Estimated by a model fitted to DFT

monoclinic ZrO2 in P21/c, Cd on Zr's site next to N on O's site / ML-HSE06 hybrid DFT / binding energy of the complex (positive if bound) for Fermi level at the host's own trapped hole's level 1.57 eV
monoclinic HfO2 in P21/c, Ba on Hf's site next to Se on O's site / estimated HSE06 hybrid DFT (remark: shallow levels aren't counted) / (4+/2+) defect level above the top of the valence band 1.37 eV
zinc-blende silicon carbide, defect pair of an interstitial Cu atom and an interstitial Fe atom (Cu_i–Fe_i) / ML-HSE06 hybrid DFT / binding energy of the complex (positive if bound) for neutral pair from neutral constituents 0.94 eV
α-Al2O3 in R-3c, Y on Al's site next to interstitial Co / estimated HSE06 hybrid DFT (remark: shallow levels aren't counted) / (0/−) defect level above the top of the valence band 7.03 eV